Surrogate-model predictions for real and hypothetical materials (not calculations):

With ML-r2SCAN+rVV10, we obtain for amorphous (Nb2O5)0.87(La2O3)0.13 (remark: a learned potential made the glass) a density of 4.56 g/cm³.
Calculations on amorphous Ge23As15Te17Se45 with ML-r2SCAN+rVV10 (remark: a learned potential made the glass) yield a density of 4.57 g/cm³.
Calculations on amorphous (SiO2)0.56(ZnO)0.44 with ML-r2SCAN+rVV10 (remark: a learned potential made the glass) yield a density of 3.36 g/cm³.
Calculations on amorphous Hf98In2 oxide with ML-r2SCAN+rVV10 (remark: a learned potential made the glass) yield a density of 9.50 g/cm³.
With ML-r2SCAN+rVV10, we obtain for amorphous (WO3)0.5(SiO2)0.5 (remark: a learned potential made the glass) a density of 4.07 g/cm³.
Calculations on amorphous (SnO2)0.656(ZrO2)0.236(GeO2)0.082(In2O3)0.026 with ML-r2SCAN+rVV10 (remark: a learned potential made the glass) yield a density of 6.15 g/cm³.
Calculations on amorphous Si0.79Y0.21O0.617N0.852 with ML-r2SCAN+rVV10 (remark: a learned potential made the glass) yield a density of 3.42 g/cm³.
With ML-r2SCAN+rVV10, we obtain for amorphous Zn41Mg39Al11Sn9 oxide (remark: a learned potential made the glass) a density of 4.48 g/cm³.
With ML-r2SCAN+rVV10, we obtain for amorphous Al oxynitride with 14% N (remark: a learned potential made the glass) a density of 3.15 g/cm³.
With ML-r2SCAN+rVV10, we obtain for amorphous Si31Te41Se28 (remark: a learned potential made the glass) a density of 3.97 g/cm³.
With ML-r2SCAN+rVV10, we obtain for amorphous (TeO2)0.6(HfO2)0.289(Al2O3)0.111 (remark: a learned potential made the glass) a density of 5.95 g/cm³.
With ML-r2SCAN, we obtain for amorphous Fe53Co25Si22 (remark: a learned potential made the glass) a density of 7.26 g/cm³.